All values below are estimates from a machine-learned model of what the named method would give, not calculations or measurements. Some random noise has been added.

Property: separation energy per unit area (after relaxation, impurity kept on the side that minimizes the energy); system: the Au(001)/ZrO2(210) (polar orthorhombic hafnia structure) interface with 0.41 ML of Si (remark: this method failed a lab check: a work of adhesion's change between two substrates); ML-estimated r2SCAN+rVV10 value: 1.7 J/m².
The ML-estimated HSE06 data give the association energy (energy released on pairing, with all species neutral) for one Re atom in place of a host Si atom next to a substitutional Sn atom in Si (Fd-3m) as about 0.0 eV.
System: the Sn(100)/MoB2(10-14) (rhombohedral MoB2 structure) junction incorporating 8.6 B atoms per square nanometre (remark: not checked against measurements); functional: ML-estimated r2SCAN; relaxed separation work (lower of the values for leaving the impurity on the film or on the substrate): 1.38 J/m².
Q: What is the ML-estimated HSE06 binding energy (cost of moving the two defects far apart, all species neutral) for one Zn atom in an interstitial position in the first coordination shell of substitutional Ag on the Ca site in fluorite CaF2? A: 7.09 eV.
The ML-estimated HSE06 value of the binding energy (cost of moving the two defects far apart, all species neutral) for a single H interstitial immediately neighbouring Mg substituting for Al in AlAs is about 2.5 eV.
Note that the ML-estimated r2SCAN segregation energy (minimum dopant energy over interface sites minus its energy within the semiconductor) for the Mg_Si substitutional defect at the plane of contact between Ni and Si(001) (remark: an idealized interface) is about -3.5 eV.
We report the ML-estimated r2SCAN segregation energy (best interface site versus semiconductor bulk, negative values favour pile-up) for the Na interstitial at the interface between Mo3Ge (A15) and Si(111) (remark: an idealized interface) as -1.8 eV.
Modelling one Cr atom in an interstitial position and a single Au interstitial in adjacent positions in the C lattice with ML-estimated HSE06, one finds that the binding energy (neutral pair relative to its separate neutral parts, positive if bound) is 3.5 eV.
